{"formula": "Ag3PSe4(010)/cubic C(111) junction", "xc": "ML-r2SCAN+rVV10 with HSE06 band edges", "valence band offset of Ag3PSe4 with respect to C [eV]": 1.13}
{"formula": "Sr2AmTaO6 (strontium americium tantalum oxide)", "sg": "Fm-3m", "xc": "an ML model of an optimally tuned hybrid", "estimated E_gap [eV]": 3.01}
{"formula": "AlGaAs2(001) contacted by YIn", "xc": "ML-DFT (r2SCAN)", "interfacial energy [J/m²]": -0.89}
{"formula": "Bi1 La1 O6 Te1", "sg": "P-31c", "xc": "ML-DFT (r2SCAN)", "optical dielectric constant": 4.58}
{"formula": "C13H11N7O3", "sg": "P2/c", "xc": "ML-DFT (r2SCAN)", "static dielectric constant": 4.34}
{"formula": "ZnSe0.6875Te0.3125/In0.3125Al0.6875P on AlAs0.25P0.75(001)", "xc": "ML-HSE06 + SOC", "remark": "this method failed a lab check", "valence band offset of ZnSe0.6875Te0.3125 with respect to In0.3125Al0.6875P [eV]": 0.57}
{"formula": "Ag(001) on Ti-ended TiB2(0001) (aluminium diboride structure)", "xc": "ML-r2SCAN+rVV10", "remark": "this method failed a lab check", "reversible work per unit area to separate the interface into two free surfaces [J/m²]": 3.33}
{"formula": "Ta(110) on C-ended WC(0001) (tungsten carbide structure)", "xc": "ML-r2SCAN+rVV10", "remark": "this method failed a lab check", "reversible work per unit area to separate the interface into two free surfaces [J/m²]": 6.59}
{"formula": "amorphous zirconium-iron-nitrogen (81 at.% Zr, 5 at.% Fe and 14 at.% N)", "xc": "ML-DFT (r2SCAN)", "remark": "a learned potential made the glass", "energy of formation [eV/atom]": -0.39}
{"formula": "Cu2BeSnSe4 (copper beryllium tin selenide)", "sg": "I-42m", "case": "(001) surface, from the bulk band edges", "xc": "ML-DFT (r2SCAN)", "ionization energy [eV]": 4.63}
{"formula": "junction between β-Al1.25In0.5Ga0.25O3 and β-(Al0.75Ga0.25)2O3, strained to β-Al0.75Ga1.25O3 (001)", "xc": "an ML model of a dielectric-dependent hybrid + SOC", "remark": "this method failed a lab check", "conduction band offset of β-Al1.5Ga0.5O3 with respect to β-Al1.25In0.5Ga0.25O3 [eV]": 0.94}
{"formula": "LaMoO4Cl", "sg": "P21/c", "case": "(110) surface", "xc": "ML-DFT (r2SCAN)", "surface energy σ [J/m²]": 0.43}
{"formula": "Ag2 Ge1 Se4 Sr1", "sg": "R3m", "xc": "ML-r2SCAN+rVV10", "estimated E_gap [eV]": 0.00}
{"formula": "BaIn2Se4", "sg": "Cccm", "xc": "ML-r2SCAN and r2SCAN+rVV10", "static dielectric constant": 9.8}
{"formula": "NaCl(100)/ZrSe3(001) junction", "xc": "ML-r2SCAN+rVV10 with HSE06 band edges", "valence band offset of NaCl with respect to ZrSe3 [eV]": -1.83}
{"formula": "GaGe2As", "sg": "R3m", "case": "As on Ga's site", "xc": "ML-hybrid DFT (HSE06)", "remark": "further charges may be stable", "(0/+) donor level above the valence band [eV]": 0.55}
{"formula": "RbNi2CoO6", "sg": "P-1", "xc": "ML-r2SCAN+rVV10", "heat of formation [eV/atom]": -1.21}
{"formula": "a-Si22.3Mg18.3O52.3N7.1", "xc": "an ML model of a learned potential", "mass per unit volume [g/cm^3]": 2.66}
{"formula": "K2GaCu7Se12 (potassium gallium copper selenide)", "sg": "R3m", "xc": "ML-DFT (r2SCAN)", "ρ(300 K) [μΩ cm]": 128}
{"formula": "HgCdTe2(100) [zincblende (110)] on cubic GaN(100), coincidence cell 2", "xc": "ML-r2SCAN+rVV10", "remark": "this method failed a lab check", "work per unit area to separate the interface into two free surfaces [J/m²]": 1.83}
{"formula": "Pd28H26O4N8Mo14", "sg": "P-1", "case": "(001) surface", "xc": "ML-r2SCAN+rVV10", "surface energy σ [J/m²]": 0.94}
{"formula": "Ca2YAgS4 (calcium yttrium silver sulfide)", "sg": "P2/m", "xc": "ML-DFT (r2SCAN)", "remark": "without LO-TO splitting", "ω_max(Γ) [cm⁻¹]": 306}
{"formula": "amorphous gallium-arsenic-antimony-sulfur (22 at.% Ga, 17 at.% As, 31 at.% Sb and 30 at.% S)", "xc": "ML-r2SCAN+D3", "remark": "a learned potential made the glass", "ΔEf [eV/atom]": -0.26}
{"formula": "Y3InTe6 (yttrium indium telluride)", "sg": "R3", "case": "point defect Sn_In, in the growth regime where the defect forms most readily", "xc": "ML-r2SCAN with HSE06 band edges", "remark": "further charges may be stable", "E_form (EF at midgap) [eV]": 0.27}
{"formula": "CoTeO3(H2O) bilayer", "xc": "ML-r2SCAN+rVV10", "remark": "this method failed a lab check", "energy per unit area required to separate the layers [J/m²]": 0.456}
{"formula": "WHf4O11 (tungsten hafnium oxide)", "sg": "P6_322", "xc": "ML-DFT (r2SCAN)", "heat of formation [eV/atom]": -3.37}
{"formula": "AlGaN2(10-10) contacted by SrGe", "xc": "ML-DFT (r2SCAN)", "interfacial energy [J/m²]": 1.19}
{"formula": "junction between LaScO3 and YLuO3, strained to LaScO3 (001)", "xc": "an ML model of a dielectric-dependent hybrid + SOC", "remark": "this method failed a lab check", "conduction band offset of YLuO3 with respect to LaScO3 [eV]": 0.49}
{"formula": "La4NiAl3Te12 (lanthanum nickel aluminum telluride)", "sg": "Pnna", "xc": "ML-r2SCAN+U", "electron band mass [m0]": 2.29}
{"formula": "HfTa2O7 (hafnium tantalum oxide)", "sg": "Ima2", "xc": "ML-r2SCAN+rVV10", "remark": "without LO-TO splitting", "ω_max(Γ) [cm⁻¹]": 927}
{"formula": "TaSe", "sg": "Im-3", "xc": "ML-r2SCAN+rVV10", "shear modulus [GPa]": 60}
{"formula": "B2 Lu1 Pt6 Y1", "sg": "Immm", "xc": "ML-DFT (r2SCAN)", "shear modulus [GPa]": 70}